Surrogate-model predictions

Pd(111) on TaSi2(10−11) (C40 structure) by ML-predicted r2SCAN+rVV10 (remark: this method has passed no lab check, and failed one on pairs that react) => interfacial cleavage energy 4.27 J/m^2
Pm-3m LiTl(110) on P63mc MoN(10-11) by ML-predicted r2SCAN+rVV10 => work of separation (WoS) 2.01 J/m^2
Fm-3m Ni(110) on Fd-3m MgRh2O4(110) by ML-predicted r2SCAN+rVV10 (remark: this method failed a lab check: work of separation) => work of separation (WoS) 2.99 J/m^2
Tc(101̄0) (P6₃/mmc) deposited on 4H SiC(101̄0) by ML-predicted r2SCAN+rVV10 (remark: this method failed a lab check: work of separation) => work of separation (WoS) 3.7 J/m^2
TiRu(110) (Pm3̄m) deposited on Cu₂O(110) (Pn3̄m) by ML-predicted r2SCAN+rVV10 (remark: this method failed a lab check: work of separation) => work of separation (WoS) 3.14 J/m^2
Ti₃AlN(110) (Pm3̄m) deposited on KHoS₂(101̄4) (R3̄m) by ML-predicted r2SCAN+rVV10 (remark: this method failed a lab check: work of separation) => work of separation (WoS) 1.97 J/m^2
Pb(100) (Fm3̄m) deposited on Ni₃Ge(100) (Pm3̄m) by ML-predicted r2SCAN+rVV10 => work of separation (WoS) 3.09 J/m^2
CuAl₂(101) (I4/mcm) deposited on HfS₃(001) (P2₁/m) by ML-predicted r2SCAN+rVV10 (remark: this method failed a lab check: work of separation) => work of separation (WoS) 0.77 J/m^2